Estimated by a model fitted to DFT

Pm-3m VRh3(100) on R-3m CuGaO2(01-12) by surrogate r2SCAN+rVV10 (remark: this method failed a lab check: work of separation) -> work of separation 2.24 J/m²
CaCrO₄(101)/ZnCO₃(101̄4) junction by surrogate r2SCAN+rVV10 -> work of separation 0.67 J/m²
SrMg(110)/TiRe(110) junction by surrogate r2SCAN+rVV10 -> work of separation 2.32 J/m²
R-3c Zr3O(11-23) on R-3m HgIn(10-14) by surrogate r2SCAN+rVV10 -> work of separation 2.43 J/m²
AuSn(101̄0)/Cu₂CdSiTe₄(001) junction by surrogate r2SCAN+rVV10 (remark: this method failed a lab check: work of separation) -> work of separation 0.65 J/m²
Cu₃Ge(001)/SrZn₂P₂(0001) junction by surrogate r2SCAN+rVV10 (remark: this method failed a lab check: work of separation) -> work of separation 1.31 J/m²
FePt(001)/Sr₄P₂O(001) junction by surrogate r2SCAN+rVV10 (remark: this method failed a lab check: work of separation) -> work of separation 1.78 J/m²
P-62m TaN(10-10) on Im-3m V(110) by surrogate r2SCAN+rVV10 -> work of separation 5.25 J/m²
P6/mmm SrAg5(10-10) on I4/mcm Pt3Ge(211) by surrogate r2SCAN+rVV10 -> work of separation 2.68 J/m²
Cr₃C₂(101)/FeCo(110) junction by surrogate r2SCAN+rVV10 -> work of separation 4.71 J/m²
CrO₂(101)/CoSn₂(100) junction by surrogate r2SCAN+rVV10 -> work of separation 1.53 J/m²
ZrGe(001)/Ho₂O₂Se(011̄1) junction by surrogate r2SCAN+rVV10 (remark: this method failed a lab check: work of separation) -> work of separation 1.25 J/m²
SrMg(111)/LiRhO₂(0001) junction by surrogate r2SCAN+rVV10 (remark: this method failed a lab check: work of separation) -> work of separation 1.88 J/m²
Zr₂Se(010)/cubic GeTe(111) junction by surrogate r2SCAN+rVV10 (remark: this method failed a lab check: work of separation) -> work of separation 1.9 J/m²
F-43m NbFeSb(110) on Pm-3m BaSnO3(100) by surrogate r2SCAN+rVV10 -> work of separation 2.3 J/m²
AgInS₂(110)/CuInSe₂(110) junction by surrogate r2SCAN+rVV10 -> work of separation 1.08 J/m²
YbIn(110)/Co₂Si(100) junction by surrogate r2SCAN+rVV10 -> work of separation 3.14 J/m²
Tc(0001)/W₂C(101) junction by surrogate r2SCAN+rVV10 -> work of separation 5.03 J/m²
SiC₂N₄(100)/ZnF₂(100) junction by surrogate r2SCAN+rVV10 -> work of separation 1.23 J/m²
TaIr₃(100)/InGaSb₂(001) [zincblende (100)] junction by surrogate r2SCAN+rVV10 (remark: this method failed a lab check: work of separation) -> work of separation 3.34 J/m²
Ti₃O(101̄0)/Ca₂V₂O₇(100) junction by surrogate r2SCAN+rVV10 (remark: this method failed a lab check: work of separation) -> work of separation 3.14 J/m²
FePt(001)/GaAs(100) junction by surrogate r2SCAN+rVV10 (remark: this method failed a lab check: work of separation) -> work of separation 3.39 J/m²
Pm-3m ZrRh3(100) on C2/m PaOBr3(10-1) by surrogate r2SCAN+rVV10 (remark: this method failed a lab check: work of separation) -> work of separation 0.92 J/m²
Fd-3m Bi2Ir2O7(100) on I4/mmm Na4OI2(001) by surrogate r2SCAN+rVV10 (remark: this method failed a lab check: work of separation) -> work of separation 0.29 J/m²
Re(101̄0)/Ir₂P(100) junction by surrogate r2SCAN+rVV10 -> work of separation 6.36 J/m²
WN(101̄0)/Ir₂P(111) junction by surrogate r2SCAN+rVV10 -> work of separation 2.1 J/m²
BaCO₃(100)/Na₃Sb(0001) junction by surrogate r2SCAN+rVV10 -> work of separation 0.75 J/m²
R3m BaTiO3(11-20) on Ibam Na3AgO2(110) by surrogate r2SCAN+rVV10 -> work of separation 1.19 J/m²
HoMg(100)/Mo₅Ge₃(110) junction by surrogate r2SCAN+rVV10 -> work of separation 3.25 J/m²
TiN(100)/TaO₂(100) junction by surrogate r2SCAN+rVV10 -> work of separation 1.63 J/m²
BaNbO₃(111)/V₃B₄(001) junction by surrogate r2SCAN+rVV10 -> work of separation 2.52 J/m²
R-3m NaErS2(0001) on P-6m2 InSe(0001) by surrogate r2SCAN+rVV10 -> work of separation 0.24 J/m²